* MnZn on amorphous Al2O3: ML-DFT (r2SCAN) (remark: a learned potential made the glass; this method failed a lab check) effective workfunction Φ_eff 3.9 eV
* Sc3Hf gate electrode on HfO2: ML-DFT (r2SCAN) (remark: a learned potential made the glass; this method failed a lab check) effective workfunction Φ_eff 3.4 eV
* crystalline Mo3WN4 gate electrode on HfSiO4: ML-DFT (r2SCAN) (remark: a learned potential made the glass; this method failed a lab check) effective workfunction Φ_eff 4.5 eV
* crystalline Cd3TaN4 gate electrode on HfO2, with 4.5 O/nm² at the interface: ML-DFT (r2SCAN) (remark: a learned potential made the glass; this method failed a lab check) effective workfunction Φ_eff 4.6 eV
* crystalline Ru3Pt gate electrode on Al2O3: ML-DFT (r2SCAN) (remark: a learned potential made the glass; this method failed a lab check) effective workfunction Φ_eff 5.1 eV
* Ta3Lu gate electrode on ZrO2, with 7 O/nm² at the interface: ML-DFT (r2SCAN) (remark: a learned potential made the glass; this method failed a lab check) effective workfunction Φ_eff 3.6 eV
* crystalline Nb3AuN4 gate electrode on HfSiO4: ML-DFT (r2SCAN) (remark: a learned potential made the glass; this method failed a lab check) effective workfunction Φ_eff 4.6 eV
* CuNi gate electrode on ZrO2: ML-DFT (r2SCAN) (remark: a learned potential made the glass; this method failed a lab check) effective workfunction Φ_eff 4.2 eV
* crystalline Zr3Hf gate electrode on ZrO2, with 2 O/nm² at the interface: ML-DFT (r2SCAN) (remark: a learned potential made the glass; this method failed a lab check) effective workfunction Φ_eff 3.5 eV
* crystalline NbTiC2 gate electrode on HfO2, with 4.5 O/nm² at the interface: ML-DFT (r2SCAN) (remark: a learned potential made the glass; this method failed a lab check) effective workfunction Φ_eff 3.7 eV
* Ba3Cu gate electrode on HfO2: ML-DFT (r2SCAN) (remark: a learned potential made the glass; this method failed a lab check) effective workfunction Φ_eff 3.2 eV
* crystalline GaN gate electrode on HfO2: ML-DFT (r2SCAN) (remark: a learned potential made the glass; this method failed a lab check) effective workfunction Φ_eff 4.1 eV